## Cd<sub>2</sub>HgSe<sub>3</sub> [Cc], substitutional oxygen on the selenium site
ML-DFT-HSE06 results
remark: further charges may be stable
ε(0/+) − E<sub>v</sub>: 0.01 eV

## Zn2TiO4 [Pnma], Ti on Zn's site
ML-DFT-HSE06 results
remark: further charges may be stable
ε(0/+) − E<sub>v</sub>: 4.26 eV

## Mg<sub>2</sub>BaP<sub>2</sub> [P-3m1], substitutional cobalt on the magnesium site
ML-DFT-HSE06 results
remark: further charges may be stable
ε(0/+) − E<sub>v</sub>: 0.17 eV

## CaGeN<sub>2</sub> [Cmce], substitutional carbon on the nitrogen site
ML-r2SCAN with HSE06 band edges results
remark: further charges may be stable
ε(0/+) − E<sub>v</sub>: 0.61 eV

## Mg<sub>3</sub>LaAs<sub>3</sub> [Pnnm], substitutional sulfur on the arsenic site
ML-DFT-HSE06 results
remark: further charges may be stable
ε(0/+) − E<sub>v</sub>: 1.19 eV

## Ba<sub>4</sub>Sb<sub>2</sub>Te [I4/mmm], vacancy on the antimony sublattice
ML-DD-RSH-CAM results
remark: further charges may be stable
ε(0/+) − E<sub>v</sub>: 1.40 eV

## MgGaF5 [C2221], Al on Mg's site
ML-r2SCAN with HSE06 band edges results
remark: further charges may be stable
ε(0/+) − E<sub>v</sub>: 7.00 eV

## BiSr<sub>2</sub>SbO<sub>6</sub> [C2/m], antisite bismuth on the strontium sublattice
ML-DD-RSH-CAM results
remark: further charges may be stable
ε(0/+) − E<sub>v</sub>: 3.08 eV

## PaCu<sub>3</sub>Se<sub>2</sub>S<sub>2</sub> [Cmm2], vacancy on the sulfur sublattice
ML-DD-RSH-CAM results
remark: further charges may be stable
ε(0/+) − E<sub>v</sub>: 1.03 eV

## SrGeTeO<sub>6</sub> [P312], substitutional lanthanum on the strontium site
ML-DFT-HSE06 results
remark: further charges may be stable
ε(0/+) − E<sub>v</sub>: 4.65 eV

## C<sub>17</sub>H<sub>14</sub>N<sub>4</sub>S [P2<sub>1</sub>], antisite nitrogen on the sulfur sublattice
ML-DFT-HSE06 results
remark: further charges may be stable
ε(0/+) − E<sub>v</sub>: 0.01 eV

## Sc<sub>2</sub>YN<sub>3</sub> [P-3m1], substitutional nickel on the nitrogen site
ML-DFT-HSE06 results
remark: further charges may be stable
ε(0/+) − E<sub>v</sub>: 0.63 eV

## GaCuSc<sub>2</sub>Se<sub>5</sub> [Cmc2<sub>1</sub>], antisite scandium on the gallium sublattice
ML-r2SCAN+rVV10 with HSE06 band edges results
remark: further charges may be stable
ε(0/+) − E<sub>v</sub>: 0.01 eV

## ordered Hf<sub>0.75</sub>Zr<sub>0.25</sub>O<sub>2</sub> [P1], substitutional copper on the hafnium site
ML-DFT-HSE06 results
remark: further charges may be stable
ε(0/+) − E<sub>v</sub>: 0.45 eV

## CaLaAsTe [F-43m], Ca vacancy
ML-DD-RSH-CAM results
remark: further charges may be stable
ε(0/+) − E<sub>v</sub>: 0.16 eV

## SnSr<sub>2</sub>S<sub>3</sub> [Immm], antisite sulfur on the tin sublattice
ML-DFT-HSE06 results
remark: further charges may be stable
ε(0/+) − E<sub>v</sub>: 0.22 eV

## InSb<sub>2</sub>S<sub>4</sub>Cl [C2/m], substitutional vanadium on the indium site
ML-DFT-HSE06 results
remark: further charges may be stable
ε(0/+) − E<sub>v</sub>: 0.35 eV

## MgZn7Se8 [F-43m], Ga on Mg's site
ML-DFT-HSE06 results
remark: further charges may be stable
ε(0/+) − E<sub>v</sub>: 2.49 eV

## RhAlO<sub>3</sub> [Pnma], antisite aluminum on the rhodium sublattice
ML-r2SCAN with HSE06 band edges results
remark: further charges may be stable
ε(0/+) − E<sub>v</sub>: 0.39 eV

## InSb (indium antimonide) [F-43m], substitutional yttrium on the indium site
ML-DFT-HSE06 results
remark: further charges may be stable
ε(0/+) − E<sub>v</sub>: 0.01 eV

## Sr3SiO [Pnma], Cl on O's site
ML-DFT-HSE06 results
remark: further charges may be stable
ε(0/+) − E<sub>v</sub>: 0.64 eV

## GaZn<sub>2</sub>O<sub>2</sub>N [Cmc2<sub>1</sub>], substitutional chlorine on the oxygen site
ML-r2SCAN with HSE06 band edges results
remark: further charges may be stable
ε(0/+) − E<sub>v</sub>: 2.61 eV

## C<sub>6</sub>H<sub>7</sub>ClO<sub>2</sub>Se [Pc], vacancy on the oxygen sublattice
ML-DD-RSH-CAM results
remark: further charges may be stable
ε(0/+) − E<sub>v</sub>: 1.09 eV

## Hf<sub>3</sub>Lu<sub>4</sub>O<sub>12</sub> [P-1], substitutional manganese on the hafnium site
ML-DFT-HSE06 results
remark: further charges may be stable
ε(0/+) − E<sub>v</sub>: 0.62 eV